Surrogate-model predictions for known or invented materials (not first-principles results).

ZrSe$_{2}$ monolayer on a HfSiS electrode was studied in ML-r²SCAN+rVV10, where its unrelaxed W$_{sep}$ equals 0.27 J/m2. Within ML-r²SCAN with HSE06 band edges, Pd2Ge on 6H-SiC(0001) (remark: this method failed a lab check) is found to have an n-type barrier height of 1.30 eV. Within ML-r²SCAN+U, a neutral germanium vacancy ($\mathrm{V_{Ge}}$) in NiYGe$_{2}$O$_{5}$ (P4/mmm) (Ge-rich limit) is found to have a formation enthalpy of -0.11 eV. Within ML-DFT (PBEsol), the Li$_{16}$Yb$_{2}$Ag$_{10}$Ru$_{7}$(112) surface (I4/mmm) is found to have a surface energy of 0.94 J/m2. LaRu2 on AlGaSb2(001) was studied in ML-r²SCAN with HSE06 band edges (remark: this method failed a lab check), where its n-type barrier height equals 0.17 eV. Arsenic on the selenium site ($\mathrm{As_{Se}}$) in Mg$_{2}$P$_{2}$Se$_{6}$ (R$\bar{3}$) (growth conditions most conducive to defect formation) was studied in ML-r²SCAN+rVV10 with HSE06 band edges (remark: further charges may be stable), where its formation energy with the Fermi level at midgap equals 1.23 eV. Within ML-r2SCAN meta-GGA, Nb3Ru on amorphous HfO2 (remark: a learned potential made the glass) is found to have a rigid work of separation of 3.02 J/m2. the interface of Ba$_{x}$Pb$_{1-x}$SnO$_{3}$ (x = 0.5) with Sr$_{x}$Pb$_{1-x}$HfO$_{3}$ (x = 0.5), pseudomorphic on BiScO$_{3}$(001) was studied in an ML model of a dielectric-dependent hybrid + spin-orbit coupling (remark: this method failed a lab check), where its CBO (second layer relative to the first layer) equals 1.80 eV. Within ML-r2SCAN meta-GGA, WB2 on CdSe(10-10) is found to have an interfacial energy σ of 1.71 J/m2. Within ML-r²SCAN+rVV10 with HSE06 band edges, the hexagonal CuAlO$_{2}$(11$\bar{2}$0)/SrMg$_{2}$N$_{2}$(0001) heterojunction is found to have a VBO (film relative to the substrate) of -0.52 eV. amorphous Mg$_{0.47}$Ta$_{0.4}$Ge$_{0.13}$O$_{1.73}$ was studied in ML-r2SCAN meta-GGA (remark: a learned potential made the glass), where its energy of formation per atom equals -2.84 eV atom⁻¹. The (001) surface of C4H4BrN2NaO3 (C2/c) was studied in ML-r²SCAN+rVV10, where its surface energy equals 0.23 J/m2.